Estimates, from a fitted model

Columns: ML-estimated forbidden gap [eV]; ML-estimated Debye temperature [K]; ML-estimated total thermal conductivity [W/(m K)]; ML-estimated bulk modulus K [GPa]; ML-estimated formation enthalpy per atom [eV/atom]
Sr3Si2As3ClO14 | 5.36, 438, 1.89, 87, -2.6
C24H66N6O3Y3As17 | 3.04, 237, 1.67, 11.2, -0.10
ScKS2O6 | 5.55, 348, 2.26, 32.2, -2.2
Ce4ScSbS9 | 1.71, 280, 0.81, 62, -2.0
ZnN2O6 | 4.50, 280, 1.96, 27.1, -0.63
CuGa0.6Cr0.4O2 | 2.86, 458, 4.08, 170, -1.7
Ag3Mg11Nb3Se26Tm4 | 1.51, 234, 0.78, 54, -1.3
Zn6AlLiGe5O18 | 4.64, 444, 4.39, 112, -2.1